Machine-learning estimates, not calculations

At the surrogate HSE06 level, Zn substituting for C in the first coordination shell of Hf occupying one Si site in 4H-SiC (space group P63mc) shows a binding energy when E_F lies at mid-gap of 0.43 eV.